Machine-learning estimates, not calculations

compound, theory, remark, work of interfacial separation [J/m2]
LaRh(010)/MnBi(101̄0) interface, estimated r²SCAN+rVV10, -, 1.51
CdZnTe₂(112) [zincblende (110)]/RbSmO₂(0001) interface, estimated r²SCAN+rVV10, -, 0.29
NbAs(101)/Ba₂PCl(0001) interface, estimated r²SCAN+rVV10, this method failed a lab check: work of separation, 0.84
Ti₅Si₃(101̄1)/MgB₂(101̄0) interface, estimated r²SCAN+rVV10, -, 5.01
Pt₂Si(100)/RuAs₂(001) interface, estimated r²SCAN+rVV10, this method failed a lab check: work of separation, 2.48
CuAl₂(101)/MnAs(101̄0) interface, estimated r²SCAN+rVV10, -, 1.64
Ta₅N₆(0001)/Sb₂Te(0001) interface, estimated r²SCAN+rVV10, -, 1.84
Nb₃B₄(101)/AuSn(101̄1) interface, estimated r²SCAN+rVV10, -, 2.85
P63/mmc NbSe2(0001) on I-42d CaGeN2(110), estimated r²SCAN+rVV10, this method failed a lab check: work of separation, 0.52
Mn₂Au(001)/Lu₂Ti₂O₇(100) interface, estimated r²SCAN+rVV10, this method failed a lab check: work of separation, 1.41
TiB₂(101̄2)/LaSF(101) interface, estimated r²SCAN+rVV10, this method failed a lab check: work of separation, 1.55
SnF₄(001)/MgBe₂N₂(101̄1) interface, estimated r²SCAN+rVV10, -, 0.76